Estimates, from a fitted model

Columns: ML-estimated Debye temperature [K]; ML-estimated volume per atom [Å³ per atom]
La3Ge4Pt3 240 21.7
TiPrCsO4 340 16.33
RbGa0.92Cr0.08Te2 140 35.6
Sr2Ba3As2O2 220 27.9
Li0.88Nb3O0.23N3.77 530 10.29
Hg3Tb 140 22.7
Ir5Al2Lu 300 15.01
CaZn2As1.7P0.3 330 20.7